Approximate values from a learned model for known or invented materials:

IrSn on ZnO(0001) / ML-r²SCAN / energy per unit interface area 1.12 J m-2
Pd₂As/GaAs (001) interface / ML-r²SCAN / energy per unit interface area 0.67 J m-2
TaC/ZnSe (001) interface / ML-r²SCAN / energy per unit interface area 0.91 J m-2
AuZn/ZnO (0001) interface / ML-r²SCAN / energy per unit interface area 0.76 J m-2
Lu/Si (110) interface, with Sb segregated at the interface / ML-r²SCAN / energy per unit interface area -1.63 J m-2
V₃Ir/InGaP₂ (001) interface / ML-r²SCAN / energy per unit interface area 0.70 J m-2
PdAs₂/c-BN (001) interface / ML-r²SCAN / energy per unit interface area 4.96 J m-2
ErAs on CdSe(10-10) / ML-r²SCAN / energy per unit interface area -0.34 J m-2
MgAu on AlGaAs2(110) / ML-r²SCAN / energy per unit interface area 0.68 J m-2
ZrGa on InAs(001) / ML-r²SCAN / energy per unit interface area -0.20 J m-2
PdZn/CdSe (0001) interface / ML-r²SCAN / energy per unit interface area 0.84 J m-2
Cu₃Se₂/AlN (0001) interface / ML-r²SCAN / energy per unit interface area 1.77 J m-2
Hf₃Ge₂/Si (111) interface / ML-r²SCAN / energy per unit interface area 0.67 J m-2
HfRh₃/O-terminated diamond (111) interface / ML-r²SCAN / energy per unit interface area -3.57 J m-2
ZrRu₂/InP (110) interface / ML-r²SCAN / energy per unit interface area 0.05 J m-2
YCu₅/AlP (001) interface / ML-r²SCAN / energy per unit interface area 0.34 J m-2
MoRh₃/InP (110) interface / ML-r²SCAN / energy per unit interface area 0.26 J m-2
TiSi/AlAs (001) interface / ML-r²SCAN / energy per unit interface area 1.09 J m-2
NbNi3 on CdS(10-10) / ML-r²SCAN / energy per unit interface area 0.85 J m-2
Nb₄N₅/β-Ga₂O₃ (010) interface / ML-r²SCAN / energy per unit interface area 1.10 J m-2
Nb₄N₅/6H-SiC (0001) interface / ML-r²SCAN / energy per unit interface area 0.71 J m-2
ScNiSi on ZnO(10-10) / ML-r²SCAN / energy per unit interface area -1.63 J m-2
Ti₃Pd₅/Si (001) interface, with Al segregated at the interface / ML-r²SCAN / energy per unit interface area 0.09 J m-2
CoAl/SiGe (110) interface / ML-r²SCAN / energy per unit interface area 1.16 J m-2
Er on 3C-SiC(110) / ML-r²SCAN / energy per unit interface area 0.77 J m-2
Rh/β-Ga₂O₃ (001) interface / ML-r²SCAN / energy per unit interface area 2.34 J m-2
MoNi₄/CdSe (0001) interface / ML-r²SCAN / energy per unit interface area 1.09 J m-2
ZrC/Si (001) interface, with Zn segregated at the interface / ML-r²SCAN / energy per unit interface area 1.01 J m-2
TaIr/CdZnTe₂ (001) interface / ML-r²SCAN / energy per unit interface area 1.31 J m-2
YRh₅/AlSb (001) interface / ML-r²SCAN / energy per unit interface area -1.31 J m-2
Ba/BeTe (001) interface / ML-r²SCAN / energy per unit interface area -2.84 J m-2
V₃Pd/diamond (110) interface / ML-r²SCAN / energy per unit interface area 2.91 J m-2